Surrogate-model predictions for possibly hypothetical materials (not simulated directly).

Task: estimate the ML-r2SCAN result for the (100) surface of Bi4As3P [P-43m].
Answer: ΔE_O* (r2SCAN) 0.64 eV

Task: estimate the ML-r2SCAN+rVV10 result for the AlSc₂C MAX phase (101̄2) surface.
Answer: γ_surf 1.46 J/m²

Task: estimate the ML-HSE06 on a learned potential's paths result for Fᵢ migration in rubidium trifluorocadmate [Pm3̄m, cubic] (ion charge: -1, path: the easiest).
Answer: migration energy 0.19 eV

Q: What does ML-r2SCAN give for the (011) surface of Ca3Ni4P4 [Immm]?
A: The γ_surf is 1.08 J/m².

Task: estimate the ML-HSE06+SOC result for the In₀.₃₇₅Al₀.₆₂₅As₀.₆₂₅P₀.₃₇₅–Hg₀.₃₇₅Mg₀.₆₂₅S₀.₄₃₇₅Se₀.₅₆₂₅ heterointerface (substrate: Hg₀.₂₅Mg₀.₇₅Se(001)) (remark: this method failed a lab check).
Answer: CBM of Hg₀.₃₇₅Mg₀.₆₂₅S₀.₄₃₇₅Se₀.₅₆₂₅ relative to In₀.₃₇₅Al₀.₆₂₅As₀.₆₂₅P₀.₃₇₅ -0.68 eV

Task: estimate the ML-r2SCAN result for the (001) surface of Hf6Zr3N [Cmc21].
Answer: γ_surf 2.02 J/m²

Task: estimate the ML-GW (G0W0 from r2SCAN) result for C2O3 [P21/c].
Answer: predicted electronic band gap 6.88 eV

Task: estimate the ML-r2SCAN result for In₃La₈ [C2/m, monoclinic].
Answer: predicted electronic band gap 0.00 eV